ML-r2SCAN predicts that Ba4Ca3Ge10N12O10 [P1] has a minimum lattice thermal conductivity κ_min of 1.09 W/mK. ML-r2SCAN predicts that La3MgCo2 [P4/mmm] (remark: probably metallic, and in good metals electrons carry most of the heat) has a minimum lattice thermal conductivity κ_min of 0.464 W/mK. ML-r2SCAN predicts that Mg3Nb2O8 [Cmce, no. 64] has a minimum lattice thermal conductivity κ_min of 1.55 W/mK. ML-r2SCAN predicts that Ag3SBr [R3, no. 146] has a minimum lattice thermal conductivity κ_min of 0.381 W/mK.